Surrogate-model predictions

- Ag₃Sn(001) (Pmmn) on top of NbPd₃(001) (I4/mmm): ML-predicted r2SCAN+rVV10 ideal work of separation (W_sep) 2.93 J/m2
- VIr₃(111) (Pm3̄m) on top of LaRh₂(111) (Fd3̄m): ML-predicted r2SCAN+rVV10 ideal work of separation (W_sep) 3.66 J/m2
- MoN(101̄0) (P6₃mc) on top of KI(100) (Fm3̄m): ML-predicted r2SCAN+rVV10 (remark: this method failed a lab check: work of separation) ideal work of separation (W_sep) 0.47 J/m2
- Ag(100) (Fm3̄m) on top of ScPdSb(110) (F4̄3m): ML-predicted r2SCAN+rVV10 (remark: this method failed a lab check: work of separation) ideal work of separation (W_sep) 1.84 J/m2
- Nb₃Te(111) (Pm3̄n) on top of FeP₂(010) (Pnnm): ML-predicted r2SCAN+rVV10 (remark: this method failed a lab check: work of separation) ideal work of separation (W_sep) 3.23 J/m2
- HfGeTe₄(010) (Cmc2₁) on top of SrZn₂P₂(0001) (P3̄m1): ML-predicted r2SCAN+rVV10 ideal work of separation (W_sep) 0.28 J/m2
- WTe₂(001) (Pmn2₁) on top of TaP(101) (I4₁md): ML-predicted r2SCAN+rVV10 ideal work of separation (W_sep) 0.68 J/m2
- SrGa₄O₇(001) (C2/c) on top of RuSi(110) (P2₁3): ML-predicted r2SCAN+rVV10 ideal work of separation (W_sep) 1.54 J/m2
- ScPt₃(110) (Pm3̄m) on top of CuInS₂(110) (I4̄2d): ML-predicted r2SCAN+rVV10 (remark: this method failed a lab check: work of separation) ideal work of separation (W_sep) 2.31 J/m2
- P63/mmc Ti(0001) on Fd-3m La2Zr2O7(110): ML-predicted r2SCAN+rVV10 (remark: this method failed a lab check: work of separation) ideal work of separation (W_sep) 1.58 J/m2
- CaTi₂O₄(010) (Cmcm) on top of LaYO₃(110) (Pnma): ML-predicted r2SCAN+rVV10 (remark: this method failed a lab check: work of separation) ideal work of separation (W_sep) 2.11 J/m2
- ThO₂(111) (Fm3̄m) on top of Se(101̄0) (P3₁21): ML-predicted r2SCAN+rVV10 ideal work of separation (W_sep) 0.38 J/m2
- I4/mmm TiAl3(001) on Fm-3m TaN(100): ML-predicted r2SCAN+rVV10 ideal work of separation (W_sep) 2.79 J/m2
- P63/mmc Er(0001) on Fd-3m ZnRh2O4(110): ML-predicted r2SCAN+rVV10 (remark: this method failed a lab check: work of separation) ideal work of separation (W_sep) 5.84 J/m2
- YZn(100) (Pm3̄m) on top of Ta₄N₅(001) (I4/m): ML-predicted r2SCAN+rVV10 ideal work of separation (W_sep) 3.24 J/m2
- Cu₂O(110) (Pn3̄m) on top of BeAl₂O₄(010) (Pnma): ML-predicted r2SCAN+rVV10 ideal work of separation (W_sep) 1.36 J/m2
- Co₂AlSi₂(112̄0) (P3̄m1) on top of Y₂C₃(110) (I4̄3d): ML-predicted r2SCAN+rVV10 ideal work of separation (W_sep) 2.44 J/m2
- PdAs₂(111) (Pa3̄) on top of PdGe(101) (Pnma): ML-predicted r2SCAN+rVV10 ideal work of separation (W_sep) 2.13 J/m2
- Ta₂Ni(110) (I4/mcm) on top of Ga(001) (Cmce): ML-predicted r2SCAN+rVV10 ideal work of separation (W_sep) 3.71 J/m2
- Ca₃GeO(121) (Imma) on top of BaB₂Se₆(001) (Cmce): ML-predicted r2SCAN+rVV10 ideal work of separation (W_sep) 0.91 J/m2
- I4/mmm Ca4Sb2O(001) on P213 RuGe(110): ML-predicted r2SCAN+rVV10 ideal work of separation (W_sep) 1.23 J/m2
- HfN(100) (Fm3̄m) on top of ThRh₃(110) (Pm3̄m): ML-predicted r2SCAN+rVV10 ideal work of separation (W_sep) 3.67 J/m2
- HfB₂(112̄0) (P6/mmm) on top of YSi₂(101̄0) (P6/mmm): ML-predicted r2SCAN+rVV10 ideal work of separation (W_sep) 2.86 J/m2
- NbN(100) (Fm3̄m) on top of Pd₃S(110) (Cmcm): ML-predicted r2SCAN+rVV10 ideal work of separation (W_sep) 1.88 J/m2
- LiPd(101̄1) (P6̄m2) on top of ZrSiSe(001) (P4/nmm): ML-predicted r2SCAN+rVV10 ideal work of separation (W_sep) 1.27 J/m2
- Pm-3m ThTe(110) on Cmcm InBr(010): ML-predicted r2SCAN+rVV10 (remark: this method failed a lab check: work of separation) ideal work of separation (W_sep) 0.77 J/m2
- Cmcm Pd3Te2(010) on P4/mmm MnIr(112): ML-predicted r2SCAN+rVV10 ideal work of separation (W_sep) 3 J/m2
- Cmmm Nb5B6(010) on C2/c Lu2SiO5(10-1): ML-predicted r2SCAN+rVV10 (remark: this method failed a lab check: work of separation) ideal work of separation (W_sep) 1.93 J/m2
- Pd₄S(110) (P4̄2₁c) on top of W₂B(001) (I4/mcm): ML-predicted r2SCAN+rVV10 ideal work of separation (W_sep) 4.81 J/m2
- Pm-3n Nb3Au(100) on Pnma Ru4Si3(001): ML-predicted r2SCAN+rVV10 ideal work of separation (W_sep) 4.58 J/m2
- Ti(0001) on Mo2C(101) (ζ-Fe2N structure): ML-predicted r2SCAN+rVV10 (remark: this method has passed no lab check, and failed one on pairs that react) separation work 5.15 J/m2
- Pm-3m TiRu(110) on Pmmn Cu3Sn(021): ML-predicted r2SCAN+rVV10 ideal work of separation (W_sep) 3.25 J/m2